Properties predicted by machine learning for possibly hypothetical materials (not first-principles results)

monoclinic Te7Pb16Se16O (No. 4) / ML-r²SCAN+rVV10 / VB1–VB2 splitting: 0.01 eV
tetragonal La6Mg9Ta6B2N24 (No. 139) / ML-r²SCAN / VB1–VB2 splitting: 0.00 eV
triclinic BiSe2Br4 (No. 2) / ML-r²SCAN+rVV10 / VB1–VB2 splitting: 0.04 eV
triclinic BaAlCOCl4 (No. 2) / ML-r²SCAN+rVV10 / VB1–VB2 splitting: 0.01 eV